Machine-learning estimates, not calculations

compound, system, method, remark, transition level ε(4+/6+) measured from the VBM [eV]
baddeleyite-type HfO2, I-F pair (I_O–F_i), estimated DFT-HSE06, shallow levels aren't counted, 0.45